# A fitted model's guesses for possibly hypothetical materials

Within ML-PBEsol, Sc3P2 in Pnma is found to have a shear modulus of 62 GPa. OPd6Ni in I4/mmm was studied in ML-r2SCAN, where its shear modulus equals 45.2 GPa.